These calculated values have been blurred a little, so none is exact

approximate HSE06 predicts that a nearest-neighbor pair of oxygen replacing a nitrogen atom and beryllium replacing a gallium atom in hexagonal GaN has a binding energy evaluated at mid-gap of 0.44 eV. approximate HSE06 gives substitutional Ga on the Si sublattice paired with N on the Si site in silicon a binding energy with the Fermi level at mid-gap of 1.01 eV. approximate HSE06 gives Y on Hf's site next to Y on Hf's site in monoclinic HfO2 a binding energy of the complex formed via Y_Hf(0) + Y_Hf(0) → Y_Hf–Y_Hf(0) of -0.02 eV. approximate HSE06 predicts that the V_Al-V_As complex in zinc-blende AlAs (F-43m) (remark: v_Al can rearrange into a lower defect) has a binding energy (positive if they attract) (between neutral defects) of 3.05 eV. approximate HSE06 predicts that the first-neighbour pair formed by H at an interstitial site and substitutional Cd on the Ga site in zinc-blende GaP has a binding energy (attraction positive) for Cd_Ga(-1) + H_i(+1) → Cd_Ga–H_i(0) of 0.96 eV. approximate HSE06 predicts that a nearest-neighbor pair of the O vacancy and Si replacing a Sc atom in bixbyite Sc2O3 has a binding energy for Si_Sc(-1) + v_O(0) → Si_Sc–v_O(-1) of 1.04 eV. approximate HSE06 gives the first-neighbour pair formed by N on the O sublattice and a single In atom replacing Sn in rutile SnO2 a binding energy with pair and constituents neutral of 0.46 eV. approximate HSE06 gives a complex of the N_O substitutional defect and a single Hf atom replacing La at nearest-neighbour separation in A-type La2O3 (remark: Hf_La–N_O(+5) may not be converged; N_O(+4) may not be converged) a binding energy (positive if they attract) (Hf_La(+1) + N_O(+4) → Hf_La–N_O(+5)) of 0.27 eV. approximate HSE06 gives a nearest-neighbor pair of magnesium replacing a hafnium atom and substitutional aluminum on the hafnium sublattice in HfZrO4 (Pc) (an ordered alloy) a binding energy when E_F lies at mid-gap of 0.11 eV. approximate HSE06 predicts that a La atom occupying a Hf site next to N at an O site in hafnon (HfSiO4) has a binding energy when E_F lies at mid-gap of -0.81 eV. approximate HSE06 predicts that the S_As-Te_As pair in cubic GaAs (remark: the host may rearrange around S_As–Te_As(0)) has an energy gain upon S_As(+1) + Te_As(+1) + 2 e⁻ → S_As–Te_As(0) of 0.08 eV. approximate HSE06 predicts that the nearest-neighbour configuration of one N atom in place of a host O atom and Ca at a site normally held by Al in alpha-Al2O3 has a fixed-charge binding energy (q = -1) of 0.04 eV. approximate HSE06 predicts that a complex of Si at a Zr site and Y in place of one Zr atom in monoclinic ZrO2 (P21/c) (remark: some electrons of Si_Zr–Y_Zr(-3) may be the host's own; some electrons of Si_Zr(-2) may be the host's own) has an association energy for Si_Zr(-2) + Y_Zr(-1) → Si_Zr–Y_Zr(-3) of -0.3 eV. approximate HSE06 predicts that a complex of N replacing an O atom and Si substituting for In in bixbyite In2O3 has a binding energy (positive if they attract) (Fermi level at the conduction band's bottom) of 0.2 eV. approximate HSE06 predicts that one Hf atom in place of a host Si atom and the P-on-Si substitution side by side in β-Si3N4 (P63/m) (remark: some electrons of Hf_Si–P_Si(-5) may be the host's own; Hf_Si–P_Si(-5) may not be converged; some electrons of Hf_Si(-2) may be the host's own; some electrons of P_Si(-3) may be the host's own) has a fixed-charge binding energy (q = -5) of 0.62 eV. approximate HSE06 predicts that the S_N-Ti_Al complex in wurtzite AlN (P63mc) has a binding energy at E_F = the valence band's top of -0.54 eV. approximate HSE06 predicts that a nearest-neighbor pair of germanium in place of one carbon atom and a Be_C substitution in C (Fd-3m) has a binding energy when E_F lies at the conduction band's bottom of -1.35 eV. approximate HSE06 gives the As_Si-V_C pair in 4H-SiC (P63mc) a binding energy associated with As_Si(+1) + v_C(-1) → As_Si–v_C(0) of 2.11 eV. approximate HSE06 predicts that Ga on Mg's site next to Sc on Mg's site in rock-salt MgO has a Fermi-level-dependent binding energy at mid-gap of -0.85 eV. approximate HSE06 predicts that a complex of substitutional Si on the Sb sublattice and the Sb vacancy in zinc-blende GaSb (remark: Si_Sb–v_Sb(-2) can rearrange into a lower defect; the host may rearrange around Si_Sb–v_Sb(-2); Si_Sb–v_Sb can rearrange into a lower defect; v_Sb(-1) can rearrange into a lower defect; v_Sb can rearrange into a lower defect) has a Fermi-level-dependent binding energy at the conduction band's bottom of 0.53 eV. approximate HSE06 gives the F-on-O substitution and P on the Si sublattice on neighbouring sites in α-quartz SiO2 (P3221) (remark: the host may rearrange around F_O(0)) a binding energy (positive if they attract) (between neutral defects) of 5.13 eV. approximate HSE06 predicts that Al substituting for Ga in the first coordination shell of one O atom in an interstitial position in β-Ga2O3 (C2/m) has a binding energy associated with Al_Ga(0) + O_i(0) → Al_Ga–O_i(0) of -0.07 eV. approximate HSE06 gives N on O's site next to Si on Al's site in rhombohedral LaAlO3 (R-3c) a binding energy of the pair in charge state +4 of 0.26 eV. approximate HSE06 predicts that N on the O sublattice adjacent to a single C atom replacing N in Si2N2O (Cmc21) has an energy lowering upon pairing, C_N(0) + N_O(0) → C_N–N_O(0) of 0.3 eV.